Learned estimates of DFT results (not calculations)

Compound; Space group; System; Functional; Remark; Result
ScCa2GeN; P4/mmm, No. 123; -; ML-r2SCAN+rVV10; -; elastic shear modulus 72 GPa
BiCaBa; I4/mmm, No. 139; -; ML-HSE06; -; estimated band gap E_g 0.28 eV
a-Zr0.7Zn0.3O1.7; -; -; ML-r2SCAN; a learned potential made the glass; static dielectric constant ε_0 21.9
GaP0.3125As0.6875/Al0.4375In0.5625P heterojunction, (001) orientation, at the in-plane lattice constant of AlAs0.75Sb0.25; -; -; ML-HSE06 with spin–orbit coupling; this method failed a lab check; band offset VBM(GaAs0.6875P0.3125) − VBM(In0.5625Al0.4375P) 0.67 eV
MgRb2S2; Ibam, No. 72; one magnesium and one rubidium atom with their lattice sites swapped, charge: 0; ML-r2SCAN+rVV10; -; antisite pair formation energy (nearby sites) 2.34 eV
GaP0.375Sb0.625/Al0.9375Ga0.0625As on InP(001); -; -; ML-HSE06 with spin–orbit coupling; this method failed a lab check; band offset VBM(GaP0.375Sb0.625) − VBM(Al0.9375Ga0.0625As) 0.80 eV
AlSc2SiTe4; P21, No. 4; -; ML-r2SCAN+D4; -; κ_L (avg., isotopically pure, 300 K, r2SCAN-BTE) 2.95 W/(m·K)
a-Ge0.32As0.29Se0.29Sb0.1; -; -; ML-r2SCAN+D3; a learned potential made the glass; formation energy -0.02 eV/atom